| Crystal | Method | Remark | Ec(second layer) - Ec(first layer) [eV] |
|---|---|---|---|
| β-AlGa0.75In0.25O3/β-Ga1.75In0.25O3 on a (010) β-Al1.25Ga0.75O3 substrate | an ML model of a dielectric-dependent hybrid with spin–orbit coupling | this method failed a lab check | -0.90 |
| Y0.5Bi0.5Al0.25In0.75O3/BaZrO3 on a (001) BaSnO3 substrate | an ML model of a dielectric-dependent hybrid with spin–orbit coupling | this method failed a lab check | 0.20 |
| BaSn0.25Hf0.75O3/SrZrO3 on a (001) PbHf0.25Sn0.75O3 substrate | an ML model of a dielectric-dependent hybrid with spin–orbit coupling | this method failed a lab check | -0.35 |
| Y0.5La0.5ScO3/SrSnO3 on a (001) YInO3 substrate | an ML model of a dielectric-dependent hybrid with spin–orbit coupling | this method failed a lab check | -2.59 |
| AgNbO3/BiGaO3 on a (001) KTa0.25Nb0.75O3 substrate | an ML model of a dielectric-dependent hybrid with spin–orbit coupling | this method failed a lab check | 0.94 |
| β-Ga1.75In0.25O3/β-Ga1.25Al0.75O3 on a (001) β-Al0.75In0.5Ga0.75O3 substrate | an ML model of a dielectric-dependent hybrid with spin–orbit coupling | this method failed a lab check | 0.70 |
| PbSnO3/KTaO3 on a (001) SrTiO3 substrate | an ML model of a dielectric-dependent hybrid with spin–orbit coupling | this method failed a lab check | -0.09 |
| K0.5Ag0.5Ta0.75Nb0.25O3/LaScO3 on NdScO3(001) | an ML model of a dielectric-dependent hybrid with spin–orbit coupling | this method failed a lab check | 2.69 |
| β-Ga1.5Al0.5O3/β-Al0.5In0.25Ga1.25O3 on a (010) β-AlGaO3 substrate | an ML model of a dielectric-dependent hybrid with spin–orbit coupling | this method failed a lab check | -0.32 |
| β-Ga1.25Al0.75O3/β-Al0.25In0.5Ga1.25O3 on a (010) β-AlGaO3 substrate | an ML model of a dielectric-dependent hybrid with spin–orbit coupling | this method failed a lab check | -1.22 |
| PbZrO3/BaTi0.25Hf0.75O3 on a (001) Ba0.5Pb0.5SnO3 substrate | an ML model of a dielectric-dependent hybrid with spin–orbit coupling | this method failed a lab check | 0.02 |
| β-Al0.5In0.25Ga1.25O3/β-AlGa0.5In0.5O3 on a (−201) β-Ga2O3 substrate | an ML model of a dielectric-dependent hybrid with spin–orbit coupling | this method failed a lab check | 0.03 |
| PbSn0.25Ti0.75O3/SrHfO3 on SrTiO3(001) | an ML model of a dielectric-dependent hybrid with spin–orbit coupling | this method failed a lab check | 2.49 |
| β-Ga0.5Al1.5O3/β-AlGa0.75In0.25O3 on a (−201) β-Al1.25Ga0.75O3 substrate | an ML model of a dielectric-dependent hybrid with spin–orbit coupling | this method failed a lab check | -0.70 |
| KTa0.5Nb0.5O3/PbTiO3 on KSb0.75Nb0.25O3(001) | an ML model of a dielectric-dependent hybrid with spin–orbit coupling | this method failed a lab check | 0.23 |
| KNbO3/YGaO3 on a (001) SrSn0.75Ti0.25O3 substrate | an ML model of a dielectric-dependent hybrid with spin–orbit coupling | this method failed a lab check | 2.47 |
| AgNbO3/PbHfO3 on a (001) GdScO3 substrate | an ML model of a dielectric-dependent hybrid with spin–orbit coupling | this method failed a lab check | 1.01 |
| SrTi0.5Zr0.5O3/PbHfO3 on a (001) KTa0.25Nb0.75O3 substrate | an ML model of a dielectric-dependent hybrid with spin–orbit coupling | this method failed a lab check | -0.57 |
| PbSn0.25Hf0.75O3/LaSc0.75Al0.25O3 on a (001) LaSc0.5Lu0.5O3 substrate | an ML model of a dielectric-dependent hybrid with spin–orbit coupling | this method failed a lab check | 2.15 |
| CaSnO3/Ba0.5Sr0.5Zr0.25Sn0.75O3 on LaGaO3(001) | an ML model of a dielectric-dependent hybrid with spin–orbit coupling | this method failed a lab check | 0.41 |
| β-Al1.25Ga0.75O3/β-Ga2O3 on β-Al1.25Ga0.75O3(001) | an ML model of a dielectric-dependent hybrid with spin–orbit coupling | this method failed a lab check | -1.24 |
| SrTi0.75Sn0.25O3/YLuO3 on a (001) SrSn0.75Ti0.25O3 substrate | an ML model of a dielectric-dependent hybrid with spin–orbit coupling | this method failed a lab check | 3.15 |
| β-Al0.25In0.25Ga1.5O3/β-Ga0.75Al1.25O3 on a (010) β-In0.25Ga1.75O3 substrate | an ML model of a dielectric-dependent hybrid with spin–orbit coupling | this method failed a lab check | 1.19 |
| Bi0.5Y0.5ScO3/AgTaO3 on a (001) Ba0.5Pb0.5TiO3 substrate | an ML model of a dielectric-dependent hybrid with spin–orbit coupling | this method failed a lab check | -1.26 |